Machine-learning estimates, not calculations

| crystal | functional | remark | result |
|---|---|---|---|
| Pb (111)–TaN-terminated ε-TaN-type TaN (0001) interface | ML-r²SCAN+rVV10 | this method has passed no lab check, and failed one on pairs that react | interfacial cleavage energy 1.08 J/m2 |
| cubic LiH (100) with a hexagonal Ru (10-10) overlayer | ML-r²SCAN+rVV10 | this method failed a lab check: work of separation | work of separation (WoS) 2.01 J/m2 |
| K (110)–baddeleyite-type ZrO2 (−111) interface | ML-r²SCAN+rVV10 | this method failed a lab check: a work of adhesion's change between two substrates | interfacial cleavage energy 0.56 J/m2 |
| rhombohedral Bi2Te3 (0001) with a monoclinic Ga4GeO8 (20-1) overlayer | ML-r²SCAN+rVV10 | - | work of separation (WoS) 0.3 J/m2 |
| CoAl(110) on Al2SiO5(101) (andalusite structure) | ML-r²SCAN+rVV10 | this method failed a lab check: a work of adhesion's change between two substrates | interfacial cleavage energy 0.96 J/m2 |
| R-3c LaAlO3(01-12) on Fm-3m LuN(100) | ML-r²SCAN+rVV10 | - | work of separation (WoS) 1 J/m2 |
| P213 PtAl(110) on P63/mmc Be(0001) | ML-r²SCAN+rVV10 | - | work of separation (WoS) 3.1 J/m2 |
| Cmcm TiSi2(010) on P4/nmm InBi(001) | ML-r²SCAN+rVV10 | - | work of separation (WoS) 1.22 J/m2 |
| trigonal Ta2C (01-11) with a cubic LaZn (110) overlayer | ML-r²SCAN+rVV10 | - | work of separation (WoS) 2.56 J/m2 |
| Pnnm CuSe2(101) on F-43m InAs(100) | ML-r²SCAN+rVV10 | this method failed a lab check: work of separation | work of separation (WoS) 1.13 J/m2 |
| hexagonal LaSeF (10-12) with an orthorhombic RuB2 (110) overlayer | ML-r²SCAN+rVV10 | this method failed a lab check: work of separation | work of separation (WoS) 1.3 J/m2 |
| rhombohedral ZnPtF6 (01-12) with a cubic BeS (110) overlayer | ML-r²SCAN+rVV10 | - | work of separation (WoS) 0.74 J/m2 |
| cubic NaCl (100) with a cubic TaIr3 (111) overlayer | ML-r²SCAN+rVV10 | this method failed a lab check: work of separation | work of separation (WoS) 0.44 J/m2 |
| cubic ThN (100) with a tetragonal TiAlN2 (110) [rock salt (100)] overlayer | ML-r²SCAN+rVV10 | - | work of separation (WoS) 1.32 J/m2 |
| orthorhombic Cr3C2 (001) with a hexagonal Tm (10-10) overlayer | ML-r²SCAN+rVV10 | - | work of separation (WoS) 3.6 J/m2 |
| HfO2 (110) (Pca21) with a cubic Cr (111) overlayer | ML-r²SCAN+rVV10 | this method failed a lab check: work of separation | work of separation (WoS) 2.46 J/m2 |